Crystal & Symmetry & Case & Theory & Remark & Result \\
\hline
BaMg$_9$Cd$_2$ & I4$_1$/amd & - & ML-DFT (r2SCAN) & - & shear modulus 25 GPa \\
amorphous 70.1Li$_2$O·16.8Na$_2$O·13.1SnO$_2$ & - & - & ML-DFT (r2SCAN) & a learned potential made the glass & zero-frequency dielectric constant 9 \\
Na$_2$CdS$_2$ & Ibam & - & ML-DFT (r2SCAN) & without LO-TO splitting & maximum zone-center phonon frequency (no LO-TO splitting) 299 cm^-1 \\
KMgBr2Cl & P21/m & - & ML-hybrid DFT (HSE06) & - & estimated E$_{gap}$ 5.5 eV \\
a-SiO$_2$/(Ac,Ce)O$_x$/a-HfO$_2$ (interlayer with Ac:Ce = 50:50 and 10.9×10¹⁴ cations cm⁻²) & - & - & ML-DFT (r2SCAN) & a learned potential made the glass; this method failed a lab check; the HfO2 is largely crystalline & shift in threshold voltage -0.54 V \\
Mg$_3$Tc/a-Al$_2$O$_3$ stack & - & - & ML-DFT (r2SCAN) & a learned potential made the glass & unrelaxed W$_{ad}$ 1.6 J m-2 \\
PbSbTeSeI & C2/c & (110)-oriented surface & ML-r2SCAN+rVV10 & - & ionization potential (IP) 5.3 eV \\
NbTc/a-ZrO$_2$ stack & - & - & ML-DFT (r2SCAN) & a learned potential made the glass & unrelaxed W$_{ad}$ 3.1 J m-2 \\
amorphous Si$_{0.78}$Mg$_{0.22}$O$_{0.781}$N$_{0.666}$ & - & - & ML-r2SCAN with HSE06's shift & a learned potential made the glass; this method failed a lab check & estimated Tauc gap 5.2 eV \\
ZrBi/O-terminated diamond(111) & - & - & ML-r2SCAN with HSE06 band edges & this method failed a lab check & n-type barrier height 3.5 eV \\
BeRu/a-ZrO$_2$ stack & - & - & ML-DFT (r2SCAN) & a learned potential made the glass; this method failed a lab check & metal gate effective work function 4.2 eV \\
Zr$_6$ZnO$_5$ & Cmmm & (010)-oriented surface & ML-RPBE & - & DFT (RPBE) adsorption energy for N* -1.6 eV \\
Pb(001) in contact with CaF$_2$(111) (fluorite type) & - & - & ML-r2SCAN+rVV10 & this method failed a lab check & work of interfacial separation per unit area 0.2 J m-2 \\
Ga$_{0.3125}$Al$_{0.6875}$P–AlP$_{0.6875}$As$_{0.3125}$ heterointerface, pseudomorphic on GaP(001) & - & - & ML-HSE06+SOC & this method failed a lab check & VBM of the first layer relative to the second layer -0.1 eV \\
amorphous 38.5Al$_2$O$_3$·32.5Y$_2$O$_3$·29.1ZrO$_2$ & - & - & ML-r2SCAN+rVV10 & a learned potential made the glass & mass density 4.4 g/cm3 \\
amorphous Zr$_{58}$F$_{42}$ (ρ = 2.067 g/cm³) & - & - & ML-r2SCAN+rVV10 & a learned potential made the glass & formation energy per atom -1.8 eV per atom \\